ML-r2SCAN meta-GGA gives Na2UO2Cl4 (space group C2/m) a Tr(κ$_{L}$)/3 of the isotopically pure material at room temperature (BTE, r2SCAN functional) of 0.71 W/mK.
ML-r2SCAN meta-GGA gives Ca$_{2}$HoTaO$_{6}$ (space group #14) (T/K = 300) a lattice contribution to thermal conductivity in the isotopically pure limit of 3.10 W/mK.
ML-r2SCAN meta-GGA predicts that Zn$_{2}$SnSiN$_{4}$ (space group #31) has a Tr(κ$_{L}$)/3 of the isotopically pure material at room temperature (BTE, r2SCAN functional) of 42 W/mK.
ML-r2SCAN meta-GGA gives CdScSbTe (space group #160) (temperature: 300) a Tr(κ$_{L}$)/3 of the isotopically pure material at room temperature (BTE, r2SCAN functional) of 2.88 W/mK.
ML-r²SCAN+U predicts that Cu$_{2}$Mn$_{3}$O$_{8}$ (space group #12) (T/K = 300) has a lattice contribution to thermal conductivity in the isotopically pure limit of 15.3 W/mK.
ML-r2SCAN meta-GGA gives Sr2AlTaO6 (space group Fm-3m) (at 300 K) a lattice contribution to thermal conductivity in the isotopically pure limit of 9.3 W/mK.
ML-r2SCAN meta-GGA gives Ni$_{2}$Al$_{2}$O$_{7}$ (space group #12) (T/K = 300) a lattice contribution to thermal conductivity in the isotopically pure limit of 21.6 W/mK.
ML-r²SCAN+rVV10 predicts that TlIn$_{3}$S$_{5}$ (space group #229) (temperature: 300) has a Tr(κ$_{L}$)/3 of the isotopically pure material at room temperature (BTE, r2SCAN functional) of 0.79 W/mK.
ML-r²SCAN+U predicts that alpha-SrCr$_{2}$O$_{4}$ (T/K = 300) has a lattice contribution to thermal conductivity in the isotopically pure limit of 17.7 W/mK.
ML-r2SCAN meta-GGA gives KGdHfO$_{4}$ (space group #63) (temperature: 300) a Tr(κ$_{L}$)/3 of the isotopically pure material at room temperature (BTE, r2SCAN functional) of 5.0 W/mK.
ML-r2SCAN meta-GGA predicts that HfGe$_{7}$O$_{16}$ (space group #3) (T/K = 300) has a lattice contribution to thermal conductivity in the isotopically pure limit of 4.6 W/mK.
ML-r2SCAN meta-GGA gives AlTiNbO$_{6}$ (space group #79) a Tr(κ$_{L}$)/3 of the isotopically pure material at room temperature (BTE, r2SCAN functional) of 5.9 W/mK.
ML-r²SCAN+U predicts that LiMnTiO$_{4}$ (space group #119) (T/K = 300) has a lattice contribution to thermal conductivity in the isotopically pure limit of 8.6 W/mK.
ML-r2SCAN meta-GGA gives Ag2BeSnTe4 (space group Pc) a Tr(κ$_{L}$)/3 of the isotopically pure material at room temperature (BTE, r2SCAN functional) of 1.32 W/mK.
ML-r²SCAN+rVV10 predicts that stannite-type copper magnesium tin sulfide (temperature: 300) has a Tr(κ$_{L}$)/3 of the isotopically pure material at room temperature (BTE, r2SCAN functional) of 6.1 W/mK.
ML-r²SCAN+rVV10 predicts that Ca$_{3}$GeTe$_{4}$ (space group #166) (temperature: 300) has a Tr(κ$_{L}$)/3 of the isotopically pure material at room temperature (BTE, r2SCAN functional) of 1.36 W/mK.
ML-r2SCAN meta-GGA predicts that Sr$_{3}$Cu$_{3}$Sc$_{4}$O$_{12}$ (space group #140) (T/K = 300) has a lattice contribution to thermal conductivity in the isotopically pure limit of 2.52 W/mK.
ML-r²SCAN+rVV10 predicts that FrK$_{2}$Bi$_{2}$P$_{10}$Au$_{4}$ (space group #2) (temperature: 300) has a Tr(κ$_{L}$)/3 of the isotopically pure material at room temperature (BTE, r2SCAN functional) of 0.86 W/mK.
ML-r2SCAN meta-GGA gives cuprous chromite (space group #2) (T/K = 300) a lattice contribution to thermal conductivity in the isotopically pure limit of 41 W/mK.
ML-r²SCAN+U predicts that Sr$_{3}$BiInO$_{6}$ (space group #167) (T/K = 300) has a lattice contribution to thermal conductivity in the isotopically pure limit of 2.60 W/mK.
ML-r2SCAN meta-GGA gives BeSn$_{2}$F$_{6}$ (space group #14) (T/K = 300) a lattice contribution to thermal conductivity in the isotopically pure limit of 0.75 W/mK.
ML-r2SCAN meta-GGA gives delta-Ho$_{2}$Si$_{2}$O$_{7}$ (space group #62) a Tr(κ$_{L}$)/3 of the isotopically pure material at room temperature (BTE, r2SCAN functional) of 6.3 W/mK.
ML-r2SCAN meta-GGA predicts that CdAu2F8 (space group P21/c) (at 300 K) has a lattice contribution to thermal conductivity in the isotopically pure limit of 1.17 W/mK.
ML-r2SCAN meta-GGA gives BaPdSc$_{2}$O$_{6}$ (space group #149) (T/K = 300) a lattice contribution to thermal conductivity in the isotopically pure limit of 5.7 W/mK.
ML-r2SCAN meta-GGA predicts that Ba$_{4}$Hf$_{3}$O$_{10}$ (space group #139) (T/K = 300) has a lattice contribution to thermal conductivity in the isotopically pure limit of 4.4 W/mK.
ML-r²SCAN+rVV10 predicts that Te5OS4 (space group I-4) (temperature: 300) has a Tr(κ$_{L}$)/3 of the isotopically pure material at room temperature (BTE, r2SCAN functional) of 0.63 W/mK.
ML-r²SCAN+U gives NiSn$_{2}$F$_{6}$ (space group #15) (T/K = 300) a lattice contribution to thermal conductivity in the isotopically pure limit of 1.05 W/mK.
ML-r2SCAN meta-GGA gives LuWO$_{4}$Cl (space group #2) (T/K = 300) a lattice contribution to thermal conductivity in the isotopically pure limit of 2.35 W/mK.
ML-r2SCAN meta-GGA gives Ba$_{4}$MgGeS$_{4}$Cl$_{4}$ (space group #115) (T/K = 300) a lattice contribution to thermal conductivity in the isotopically pure limit of 1.38 W/mK.
ML-r2SCAN meta-GGA gives orthorhombic SrHfSi₂O₇ (space group Cmcm, orthorhombic) (temperature: 300 K) a lattice contribution to thermal conductivity in the isotopically pure limit of 3.8 W/mK.
ML-r²SCAN+rVV10 gives zinc tin nitride (space group #33) (temperature: 300) a Tr(κ$_{L}$)/3 of the isotopically pure material at room temperature (BTE, r2SCAN functional) of 55 W/mK.
ML-r2SCAN meta-GGA predicts that La$_{4}$Sc$_{3}$AsSe$_{12}$ (space group #2) has a Tr(κ$_{L}$)/3 of the isotopically pure material at room temperature (BTE, r2SCAN functional) of 1.08 W/mK.